Neural-network predictions

At the ML-r2SCAN+rVV10 with HSE06 band edges level, R3m BaTiO₃(112̄0) on top of P2₁/c La₂SiO₅(100) shows a conduction offset (film less substrate) of -2.70 eV. According to ML-r2SCAN+rVV10, Fddd TiGe2(001) on Pm-3m BaSnO3(100) has a shortest distance across of 1.91 Å. At the ML-r2SCAN level, Zr2TiIr (P4/mmm) shows a permittivity at 633 nm (ε2) of 22.6. According to ML-r2SCANh, of the electrons alone, at long wavelengths, tetragonal Si₆Ge₁₀Bi₆S₉O₃₂ (I4̄) has a birefringence of 0.032. According to ML-r2SCAN, of the electrons alone, at long wavelengths, orthorhombic Sr₂BeSb₂ (Pnma) has a refractive index of 3.03. According to ML-r2SCAN+rVV10, P4₂/mnm MgF₂(101) covered by Fm3̄m Pb(111), fit 2 has an interface dipole of 0.11 eV. According to ML-HSE06, MgZr2O5 (Cmcm) has a refractive index of 1.86. At the ML-r2SCAN level, rhombohedral Sr₃Cu₂ (R3̄) shows a mean sound speed of 1.90 km/s. According to ML-r2SCAN shifted to the HSE06 gap, monoclinic Si(SeO₃)₂ (P2₁/c) has a birefringence at long wavelengths of 0.095. At the ML-r2SCAN level, tetragonal PtAuGa₄ (P4/mmm) (remark: probably metallic, and in good metals electrons carry most of the heat) shows a minimum lattice thermal conductivity of 0.524 W/(m K). At the ML-r2SCANh level, rhombohedral Mn₃WO₆ (R3̄) shows a lead of parallel spins over the best other order of -25 meV per magnetic atom. At the ML-HSE06 level, CaGa2TeO6 (Pm) shows an estimated least direct gap with spin-orbit coupling of 4.26 eV. At the ML-r2SCAN level, orthorhombic ZrBi₂ (Imma) shows a reflectance (450 nm) of 56.2 %. According to ML-r2SCAN, the (311) surface of Tm2MgSe4 (Fd-3m) (remark: 4f levels left out) has an estimated gap at face of 1.25 eV. At the ML-r2SCAN+rVV10 level, AlInGa2Sb4 (P-1) shows a Poisson ratio of 0.259. According to ML-r2SCAN+rVV10 and r2SCAN, monoclinic Al₂TeSe₆ (C2/m) has a mean longitudinal polar phonon of 25.7 meV.